## a-Ga0.52Hf0.48O1.74
ML-r²SCAN+rVV10 results
remark: a learned potential made the glass
mass per unit volume: 7.43 g cm⁻³

## amorphous Ga14Ge22Se64
ML-r²SCAN+rVV10 results
remark: a learned potential made the glass
mass per unit volume: 4.40 g cm⁻³

## amorphous La2O3-doped Ta2O5 (7 mol% La2O3)
ML-r²SCAN+rVV10 results
remark: a learned potential made the glass
mass per unit volume: 7.45 g cm⁻³

## amorphous N38Ni23B19Si20
ML-r2SCAN results
remark: a learned potential made the glass
mass per unit volume: 3.94 g cm⁻³

## amorphous Ge52Nb48 oxide
ML-r²SCAN+rVV10 results
remark: a learned potential made the glass
mass per unit volume: 3.87 g cm⁻³

## a-As5In21Se74
ML-r²SCAN+rVV10 results
remark: a learned potential made the glass
mass per unit volume: 4.98 g cm⁻³

## a-B26N74
ML-r2SCAN results
remark: a learned potential made the glass
mass per unit volume: 2.72 g cm⁻³

## a-Hf0.77Al0.18Ge0.05O1.91
ML-r²SCAN+rVV10 results
remark: a learned potential made the glass
mass per unit volume: 8.41 g cm⁻³

## a-S44Sb38Ti18
ML-r²SCAN+rVV10 results
remark: a learned potential made the glass
mass per unit volume: 4.38 g cm⁻³

## B24C5Ti71 metallic glass
ML-r2SCAN results
remark: a learned potential made the glass
mass per unit volume: 4.51 g cm⁻³

## a-ZrLaSiOxNy (Zr:La:Si = 36:35:29, O:N = 58:42)
ML-r²SCAN+rVV10 results
remark: a learned potential made the glass
mass per unit volume: 5.25 g cm⁻³

## a-Nb0.91B0.09O2.41
ML-r²SCAN+rVV10 results
remark: a learned potential made the glass
mass per unit volume: 3.99 g cm⁻³

## a-Si0.43Te0.37Sn0.2O2
ML-r²SCAN+rVV10 results
remark: a learned potential made the glass
mass per unit volume: 4.32 g cm⁻³

## a-Zr0.88P0.12O2.06
ML-r²SCAN+rVV10 results
remark: a learned potential made the glass
mass per unit volume: 5.10 g cm⁻³

## a-Ge15Se75Sn10
ML-r²SCAN+rVV10 results
remark: a learned potential made the glass
mass per unit volume: 4.41 g cm⁻³

## a-Ga36Ge4Se16Te44
ML-r²SCAN+rVV10 results
remark: a learned potential made the glass
mass per unit volume: 5.21 g cm⁻³